Machine-learning estimates, not calculations

According to estimated r2SCAN+rVV10, HfB2(11-20) (P6/mmm) grown on TaAs2(20-1) (C2/m) has a work of separation (WoS) of 2.58 J m⁻².
According to estimated r2SCAN+rVV10, I4/mcm TiSb2(112) on P63/mmc C(0001) has a work of separation (WoS) of 0.39 J m⁻².